# Approximate values from a learned model (not first-principles results)

We ran ML-r2SCAN+rVV10 on amorphous Ta₀.₅₆Si₀.₃₂La₀.₁₂O₂.₂₂ (remark: a learned potential made the glass) and found that its formation energy is -3.09 eV/atom.
We ran ML-r2SCAN+rVV10 on amorphous Si51Al30Ca19 oxynitride with 25% N (remark: a learned potential made the glass) and found that its formation energy is -2.63 eV/atom.
We ran ML-r2SCAN+rVV10 on amorphous Ca₀.₆₁Ti₀.₃₉O₁.₃₉ (remark: a learned potential made the glass) and found that its formation energy is -3.32 eV/atom.
When amorphous Si₀.₃₉Se₀.₃₂Ge₀.₂₉ is calculated with ML-r2SCAN+rVV10 (remark: a learned potential made the glass), the formation energy is -0.04 eV/atom.